Surrogate-model predictions

{"formula": "cubic ScRh3(100)/cubic Au(100) stack", "xc": "ML-predicted r2SCAN+rVV10", "interfacial work of separation [J m⁻²]": 3.52}
{"formula": "rhombohedral CaSnO3(10-14)/cubic BaO(100) stack", "xc": "ML-predicted r2SCAN+rVV10", "interfacial work of separation [J m⁻²]": 0.85}
{"formula": "Pm-3m VIr3(110) on F-43m BeSe(110)", "xc": "ML-predicted r2SCAN+rVV10", "remark": "this method failed a lab check: work of separation", "interfacial work of separation [J m⁻²]": 2.09}
{"formula": "monoclinic MoO2(010)/cubic LaS(100) stack", "xc": "ML-predicted r2SCAN+rVV10", "interfacial work of separation [J m⁻²]": 1.9}
{"formula": "P6/mmm LaZn5(0001) on I4/mmm NbGa3(001)", "xc": "ML-predicted r2SCAN+rVV10", "interfacial work of separation [J m⁻²]": 2.8}
{"formula": "cubic ZnSe2(100)/tetragonal BaHCl(001) stack", "xc": "ML-predicted r2SCAN+rVV10", "interfacial work of separation [J m⁻²]": 0.43}
{"formula": "tetragonal Fe2B(101)/monoclinic BaO2H2(001) stack", "xc": "ML-predicted r2SCAN+rVV10", "remark": "this method failed a lab check: work of separation", "interfacial work of separation [J m⁻²]": 0.94}
{"formula": "cubic Ac(111)/trigonal Li2CeN2(0001) stack", "xc": "ML-predicted r2SCAN+rVV10", "remark": "this method failed a lab check: work of separation", "interfacial work of separation [J m⁻²]": 0.47}